Estimates for ideal, clean interfaces

| compound | functional | remark | work of separation (WoS) [J/m²] |
|---|---|---|---|
| P-6m2 MoC(11-20) on Pm-3n Nb3Au(111) | ML-predicted r2SCAN+rVV10 | - | 4.6 |
| Cc Ga2Se3(010) covered by Pnnm Ti2Se(110) | ML-predicted r2SCAN+rVV10 | this method failed a lab check: work of separation | 2.42 |
| F-43m AlSb(110) on Fd-3m Bi2Sn2O7(110) | ML-predicted r2SCAN+rVV10 | - | 0.84 |
| Pm-3n Nb3Te(100) covered by P6_3/mmc Zr(10-10) | ML-predicted r2SCAN+rVV10 | - | 4.13 |
| P63/mmc Zn(0001) on C2/m Nb6C5(11-1) | ML-predicted r2SCAN+rVV10 | - | 2.73 |
| I4/mmm Bi2O2Te(112) covered by P6_3/mmc Al5C3N(0001) | ML-predicted r2SCAN+rVV10 | - | 0.64 |
| Pnma Ir2Si(001) on Fm-3m Rh(100) | ML-predicted r2SCAN+rVV10 | - | 4.69 |
| R-3m SnSb2Te4(0001) covered by I-42m Cu2ZnGeS4(110) | ML-predicted r2SCAN+rVV10 | - | 0.34 |
| Fm-3m BaF2(111) covered by R-3 CrGeTe3(0001) | ML-predicted r2SCAN+rVV10 | - | 0.25 |
| Fddd Sc2Se3(001) covered by Pnma SrNbO3(100) | ML-predicted r2SCAN+rVV10 | this method failed a lab check: work of separation | 1.68 |
| P6_3/mmc Zr3Al3C5(0001) covered by P4/mmm PdHg(101) | ML-predicted r2SCAN+rVV10 | - | 2.75 |
| Pm-3m Fe4N(100) covered by P6_3/mmc Ti3AlC2(0001) | ML-predicted r2SCAN+rVV10 | - | 4.17 |